These calculated values have been blurred a little, so none is exact

Compound & Symmetry & System & Theory & Remark & Result \\
\hline
InGaZnO4 & P2/m & Mg on Zn's site next to a vacancy of Zn, an ordered alloy & approximate HSE06 & the host may rearrange around Mg_Zn–v_Zn(+1); a lower state of Mg_Zn–v_Zn(+1) may be missing & (+1/-2) thermodynamic transition level below the conduction band edge 1.9 eV \\
wurtzite GaN & P63mc & B on Ga's site next to a vacancy of Ga & approximate HSE06 & B_Ga–v_Ga can rearrange into a lower defect & (-1/-2) thermodynamic transition level below the conduction band edge 0.72 eV \\
silicon & - & Au$_{\mathrm{Si}}$ & approximate HSE06 & at or just beyond a band edge in HSE06 & (-1/-2) thermodynamic transition level below the conduction band edge -0.18 eV \\
α-alumina & R-3c, No. 167 & (N$_{\mathrm{O}}$–N$_{\mathrm{O}}$) defect complex & approximate HSE06 & - & (0/-1) thermodynamic transition level below the conduction band edge 4.35 eV \\